Estimates for ideal, clean interfaces

{"formula": "trigonal InSiTe3(0001)/hexagonal manganese telluride (0001) interface", "xc": "estimated r2SCAN+rVV10", "work of separation [J/m²]": 0.3}
{"formula": "tetragonal PaAs2(001)/tetragonal barium molybdate (001) interface", "xc": "estimated r2SCAN+rVV10", "remark": "this method failed a lab check: work of separation", "work of separation [J/m²]": 1.3}
{"formula": "hexagonal yttrium diboride (11-20)/cubic KHgF3(110) interface", "xc": "estimated r2SCAN+rVV10", "remark": "this method failed a lab check: work of separation", "work of separation [J/m²]": 3.4}
{"formula": "P4/nmm NdSF(001) on Pbam Ca2SnO4(010)", "xc": "estimated r2SCAN+rVV10", "work of separation [J/m²]": 1}
{"formula": "C15 HfMo2(110)/cubic cesium bromide (110) interface", "xc": "estimated r2SCAN+rVV10", "remark": "this method failed a lab check: work of separation", "work of separation [J/m²]": 0.8}
{"formula": "bcc tantalum(100)/tetragonal thulium oxyiodide (001) interface", "xc": "estimated r2SCAN+rVV10", "remark": "this method failed a lab check: work of separation", "work of separation [J/m²]": 0.8}
{"formula": "trigonal CaMg2Bi2(10-11)/trigonal gallium phosphate (0001) interface", "xc": "estimated r2SCAN+rVV10", "work of separation [J/m²]": 2}
{"formula": "Ccce AuSn4(010) on Fm-3m NbN(100)", "xc": "estimated r2SCAN+rVV10", "work of separation [J/m²]": 1.1}
{"formula": "titanium disilicide (010) [Fddd]/trigonal CaCd2Sb2(10-11) interface", "xc": "estimated r2SCAN+rVV10", "remark": "this method failed a lab check: work of separation", "work of separation [J/m²]": 1.2}
{"formula": "tetragonal Sr2ZnN2(001)/α-Mg3Sb2(0001) interface", "xc": "estimated r2SCAN+rVV10", "work of separation [J/m²]": 1.5}
{"formula": "hexagonal AuSn(0001)/cubic silicon(111) interface", "xc": "estimated r2SCAN+rVV10", "remark": "this method failed a lab check: work of separation", "work of separation [J/m²]": 2.4}
{"formula": "anti-ThCr2Si2-type Gd2BiO2(103)/bcc vanadium(100) interface", "xc": "estimated r2SCAN+rVV10", "work of separation [J/m²]": 2.6}
{"formula": "orthorhombic ruthenium diboride (001)/tetragonal Pt3Ge(101) interface", "xc": "estimated r2SCAN+rVV10", "work of separation [J/m²]": 4.1}
{"formula": "cubic zirconium dodecaboride (110)/rhombohedral manganese titanate (10-14) interface", "xc": "estimated r2SCAN+rVV10", "remark": "this method failed a lab check: work of separation", "work of separation [J/m²]": 2.4}
{"formula": "Pm-3m TiIr3(100) on Pnma SrRuO3(010)", "xc": "estimated r2SCAN+rVV10", "work of separation [J/m²]": 5}
{"formula": "hexagonal rhenium(0001)/cubic cadmium sulfide (110) interface", "xc": "estimated r2SCAN+rVV10", "remark": "this method failed a lab check: work of separation", "work of separation [J/m²]": 2}
{"formula": "F-43m CdTe(110) on P4/nmm SmSF(001)", "xc": "estimated r2SCAN+rVV10", "work of separation [J/m²]": 0.2}
{"formula": "cubic Ni3Ge(100)/tetragonal indium bismuthide (001) interface", "xc": "estimated r2SCAN+rVV10", "work of separation [J/m²]": 1.9}
{"formula": "cubic titanium carbide (100)/L12 trinickel silicide (100) interface", "xc": "estimated r2SCAN+rVV10", "work of separation [J/m²]": 3.9}
{"formula": "orthorhombic titanium digermanide (111)/orthorhombic zirconium pentatelluride (010) interface", "xc": "estimated r2SCAN+rVV10", "work of separation [J/m²]": 0.4}
{"formula": "Cu(111) on OsB2(110) (ruthenium diboride structure)", "xc": "estimated r2SCAN+rVV10", "remark": "this method has passed no lab check, and failed one on pairs that react", "work of separation [J/m²]": 3.4}
{"formula": "cubic indium phosphide (110)/rhombohedral RbTbS2(10-14) interface", "xc": "estimated r2SCAN+rVV10", "work of separation [J/m²]": 0.6}
{"formula": "tetragonal Sr2Nb5O9(001)/Heusler Co2FeGa(100) interface", "xc": "estimated r2SCAN+rVV10", "work of separation [J/m²]": 2.6}
{"formula": "lanthanum(001) on a Pb-terminated lead titanate (100) (tetragonal perovskite structure) substrate", "xc": "estimated r2SCAN+rVV10", "remark": "this method failed a lab check: a work of adhesion's change between two substrates", "work of separation [J/m²]": 1.6}